Learned estimates of DFT results

N2TiV in I41/amd, No. 141, neutral nitrogen vacancy (Vac(N)), under nitrogen-rich conditions by ML-r²SCAN → formation energy 2.68 eV
FeCoRhZn in F-43m, (110) surface by ML-r²SCAN → H adsorption energy (r2SCAN) -0.73 eV
LiTlSe in R-3m by ML-HSE06 with spin-orbit coupling where it matters, averaged at 300 K, over all directions → average effective mass of holes with the HSE06 hybrid functional 0.38 m_e
Cu4Hg5Si2Te20Y6 in Fd-3m, No. 227, at T = 300 K by ML-r2SCAN+rVV10 → lattice thermal conductivity κ_pure of isotopically pure material 0.55 W/(m·K)
amorphous Bi0.38Ba0.31La0.22Nb0.09Ox by ML-r²SCAN (remark: a learned potential made the glass) → static dielectric constant 17.5
MgTe–Hg0.6875Zn0.3125Se0.0625Te0.9375 heterointerface, strained to GaSb (001) by ML-HSE06+SOC (remark: this method failed a lab check) → valence band offset of MgTe with respect to Hg0.6875Zn0.3125Se0.0625Te0.9375 -1.02 eV
Hf2PdZn in P4/mmm, No. 123, (106) face by ML-PBEsol → E_vac − E_F 4.10 eV
Al3Pt5 in Cmmm, No. 65 by ML-r²SCAN → bare plasma frequency ω_pl 4.35 eV
BCu2Mg2ZnZr3 in P63/mmc, No. 194 by ML-r²SCAN → E_f -0.24 eV atom⁻¹
Mn3Ba/amorphous HfO2 gate stack by ML-r²SCAN (remark: a learned potential made the glass) → rigid work of separation 2.08 J/m^2
amorphous silicon strontium oxynitride (Si0.8Sr0.2O0.9N0.6) by ML-r²SCAN (remark: a learned potential made the glass) → energy of formation per atom -2.20 eV atom⁻¹
TaNi2Ga/O-terminated diamond(111) Schottky contact by ML-r²SCAN → interfacial energy per unit area (γ_int) -4.29 J/m^2